ML estimates for real and hypothetical materials (not calculations)

With ML-DFT (r2SCAN), we obtain for Ge3LaMg (I-4m2) a transverse speed of sound of 2.0 km s⁻¹.
Calculations on IrRu17Sc2Y8 (P312) with ML-DFT (r2SCAN) yield a transverse speed of sound of 2.1 km s⁻¹.
Calculations on TaRhGe (P21/m) with ML-DFT (r2SCAN) yield a transverse speed of sound of 2.7 km s⁻¹.
Calculations on ZrCoSbRu (Fm-3m) with ML-DFT (r2SCAN) yield a transverse speed of sound of 2.7 km s⁻¹.
Calculations on C6H16Br6N4O4Hf (P-1) with ML-r²SCAN+rVV10 yield a transverse speed of sound of 1.6 km s⁻¹.
With ML-r²SCAN+rVV10, we obtain for As4Au5Bi4Ca5 (P-1) a transverse speed of sound of 1.7 km s⁻¹.
Calculations on Zr2MoIn (P4/mmm) with ML-DFT (r2SCAN) yield a transverse speed of sound of 2.5 km s⁻¹.
Calculations on CoGa3Si2Sr3 (P-62m) with ML-DFT (r2SCAN) yield a transverse speed of sound of 2.7 km s⁻¹.
With ML-DFT (r2SCAN), we obtain for Au28NiPd3Zn16 (C2/m) a transverse speed of sound of 1.4 km s⁻¹.
Calculations on GeRhSr4 (C2/c) with ML-DFT (r2SCAN) yield a transverse speed of sound of 1.7 km s⁻¹.
With ML-DFT (r2SCAN), we obtain for MoV8W3 (P3m1) a transverse speed of sound of 3.0 km s⁻¹.
Calculations on Ti6AlSiGe (P-1) with ML-DFT (r2SCAN) yield a transverse speed of sound of 4.0 km s⁻¹.
With ML-r²SCAN+U, we obtain for ScUV6IrO19 (P-31c) a transverse speed of sound of 3.0 km s⁻¹.
Calculations on C12H7CuF5N (P-1) with ML-r²SCAN+rVV10 yield a transverse speed of sound of 1.7 km s⁻¹.
With ML-DFT (r2SCAN), we obtain for AgBa6Zr (R-3) a transverse speed of sound of 1.3 km s⁻¹.
Calculations on Er2GeNi2 (Immm) with ML-DFT (r2SCAN) yield a transverse speed of sound of 2.0 km s⁻¹.
Calculations on ErSm3 (P3_121) with ML-DFT (r2SCAN) yield a transverse speed of sound of 1.7 km s⁻¹.
With ML-DFT (r2SCAN), we obtain for Ba12Hf2UB3 (P6/mmm) a transverse speed of sound of 1.3 km s⁻¹.
Calculations on AlHfNiP6 (P2_1/m) with ML-DFT (r2SCAN) yield a transverse speed of sound of 3.8 km s⁻¹.
With ML-DFT (r2SCAN), we obtain for AlGa2InO6 (P-1) a transverse speed of sound of 3.7 km s⁻¹.
With ML-r²SCAN+rVV10, we obtain for In2SSc2 (R-3m) a transverse speed of sound of 2.3 km s⁻¹.
Calculations on C3Mo2Y2 (C2/m) with ML-DFT (r2SCAN) yield a transverse speed of sound of 3.9 km s⁻¹.
Calculations on CoLaO4Sr (I4mm) with ML-r²SCAN+U yield a transverse speed of sound of 3.8 km s⁻¹.
Calculations on CuRu5Ti4 (P4/mmm) with ML-DFT (r2SCAN) yield a transverse speed of sound of 3.3 km s⁻¹.
With ML-DFT (r2SCAN), we obtain for Al4CoSc2Si2 (I4/mmm) a transverse speed of sound of 4.6 km s⁻¹.
With ML-DFT (r2SCAN), we obtain for Ba2LuO3 (Immm) a transverse speed of sound of 2.6 km s⁻¹.
Calculations on Al4B2CoO10 (P2_1/c) with ML-r²SCAN+U yield a transverse speed of sound of 5.9 km s⁻¹.
Calculations on Ba3O8P2 (C2/c) with ML-DFT (r2SCAN) yield a transverse speed of sound of 2.5 km s⁻¹.
Calculations on H4HgO4P2 (C2/c) with ML-r²SCAN+rVV10 yield a transverse speed of sound of 1.3 km s⁻¹.
Calculations on Co3Ga2Nb6Pd3S17 (C2/m) with ML-DFT (r2SCAN) yield a transverse speed of sound of 2.7 km s⁻¹.
With ML-DFT (r2SCAN), we obtain for B2Be2RuY (Pbam) a transverse speed of sound of 4.8 km s⁻¹.
Calculations on LaAu2GaGe (R3) with ML-DFT (r2SCAN) yield a transverse speed of sound of 1.7 km s⁻¹.